Ba2 Dy1 O11 V3 (1 0 0) surface (P21/c) by ML-DFT-r2SCAN (remark: 4f levels left out) → ionization potential 6.42 eV
Cs2CeBi2Se6 (C2/m), (100) surface by ML-r2SCAN+rVV10 → ionization potential 4.20 eV
ordered CaTe0.5Se0.5 (1 0 1) surface (Pmmn) by ML-DFT-r2SCAN → ionization potential 4.94 eV
S2 Sn1 (0001) surface (P-3m1) by ML-r2SCAN+rVV10 → ionization potential 7.03 eV